Estimated by a model fitted to DFT

Q: What does surrogate r²SCAN+rVV10 give for a cubic Laves phase YNi2 (111)/orthorhombic VB (010) junction?
A: The W_sep is 3.65 J/m2.

Task: estimate the surrogate r²SCAN+rVV10 result for a hexagonal LaCu2 (0001)/trigonal Sb2Te (0001) junction.
Answer: W_sep 1.75 J/m2

Task: estimate the surrogate r²SCAN+rVV10 result for P4/mmm MnIr(110) on Cmcm YGe3(010).
Answer: W_sep 3.65 J/m2

Q: What does surrogate r²SCAN+rVV10 give for an orthorhombic CaTiO3 (100)/tetragonal InGaSb2 (100) [zincblende (110)] junction?
A: The W_sep is 0.48 J/m2.

Task: estimate the surrogate r²SCAN+rVV10 result for Pm-3m ScPt3(100) on Fm-3m LaMg3(100).
Answer: W_sep 3.45 J/m2

Task: estimate the surrogate r²SCAN+rVV10 result for a CsCl-type TbZn (110)/tetragonal BaO2 (001) junction (remark: this method failed a lab check: work of separation).
Answer: W_sep 4.19 J/m2

Task: estimate the surrogate r²SCAN+rVV10 result for a tetragonal Fe2B (101)/cubic Si (110) junction (remark: this method failed a lab check: work of separation).
Answer: W_sep 3.37 J/m2

Task: estimate the surrogate r²SCAN+rVV10 result for Na (110) bonded to B-terminated ReB2 (0001) (remark: this method has passed no lab check, and failed one on pairs that react).
Answer: W_sep 1.52 J/m2

Q: What does surrogate r²SCAN+rVV10 give for a tetragonal YSi2 (001)/NaCl-type NdTe (100) junction?
A: The W_sep is 1.22 J/m2.

Task: estimate the surrogate r²SCAN+rVV10 result for a cubic RuS2 (100)/rhombohedral NaErS2 (10-14) junction.
Answer: W_sep 0.91 J/m2

Task: estimate the surrogate r²SCAN+rVV10 result for P63/mmc Pt2Si3(0001) on P41212 Ti5Si4(100).
Answer: W_sep 3.35 J/m2

Q: What does surrogate r²SCAN+rVV10 give for Fm-3m NaBr(100) on P63/mmc LaSeF(10-14)?
A: The W_sep is 0.45 J/m2.